Machine-learning estimates, not calculations

Pnma dicalcium silicate (010) with a R-3m RbNdS2(10-14) overlayer was studied in surrogate r2SCAN+rVV10, where its work of separation W_sep equals 0.86 J m⁻².